Properties predicted by machine learning (not first-principles results)

We ran ML-DFT-r2SCAN on trigonal BaLiMg₂Zn₂Ga₂Fe₂ (space group #156) and found that its shear modulus G is 29.6 GPa.

When tetragonal RuBr₃I (space group #121) is calculated with ML-r2SCAN+rVV10, the hole mass is 3.5 m₀.

We ran ML-r2SCAN and r2SCAN+rVV10 on Ba6Sn3GeAs14 (space group P-1) and found that its static k value is 16.8.

When orthorhombic Li₂Ag₄PF₁₁ (space group #21) is calculated with ML-DFT-r2SCAN, the electronic part of the relative permittivity at the r²SCAN level is 2.51.

We ran ML-DFT-r2SCAN on cubic CsGe (space group #218) (remark: without LO-TO splitting) and found that its maximum zone-center phonon frequency (no LO-TO splitting) is 247 cm⁻¹.

We ran ML-DFT-r2SCAN on a pair of Ge_Ti and Ti_Ge antisite defects in tetragonal GeTiO₃ (space group #99) (charge: 0) and found that its formation energy of a close antisite pair is 1.76 eV.

We ran ML-r2SCAN with hybrid band edges on a LaPO₄ gate dielectric on 1L-WS₂ (remark: a learned potential made the glass; this method failed a lab check) and found that its CBO (LaPO₄ relative to WS₂) is 3.24 eV.

When the (31-1) surface of Hf9NbAg3Rh5Au6 (space group Cm) is calculated with ML-DFT-PBEsol, the E_surf is 1.79 J/m².